These calculated values have been blurred a little, so none is exact

1. monoclinic HfO2, substitutional Y on the Hf site next to the O vacancy: approximate HSE06 depth of the +1/0 level below the CBM 2.15 eV